| crystal | theory | remark | effective work function (EWF) [eV] |
|---|---|---|---|
| W3Pt on amorphous ZrO2 | ML-DFT (r2SCAN) | a learned potential made the glass; this method failed a lab check | 4.2 |
| crystalline Pt3ZrC4 on amorphous Al2O3 | ML-DFT (r2SCAN) | a learned potential made the glass; this method failed a lab check | 4.5 |
| Al3Y/amorphous HfSiO4 interface, with 7 O/nm² at the interface | ML-DFT (r2SCAN) | a learned potential made the glass; this method failed a lab check | 3.7 |
| BiTa/amorphous HfSiO4 interface, with 2 O/nm² at the interface | ML-DFT (r2SCAN) | a learned potential made the glass; this method failed a lab check | 4.6 |
| Ti3Cu on amorphous Al2O3 with 2 O/nm² between them | ML-DFT (r2SCAN) | a learned potential made the glass; this method failed a lab check | 3.8 |
| CdZr/amorphous HfO2 interface | ML-DFT (r2SCAN) | a learned potential made the glass; this method failed a lab check | 3.5 |
| Ru3Sc on amorphous HfO2 | ML-DFT (r2SCAN) | a learned potential made the glass; this method failed a lab check | 3.9 |
| largely disordered Cd on amorphous HfO2 with 2 O/nm² between them | ML-DFT (r2SCAN) | a learned potential made the glass; this method failed a lab check | 4.7 |